Machine-learning estimates, not calculations

formula & symmetry & system & functional & migration barrier [eV] \\
\hline
SnO & P4/nmm & interstitial vanadium diffusion, tetragonal, doubly positive & ML-DFT-HSE06 & 0.94 \\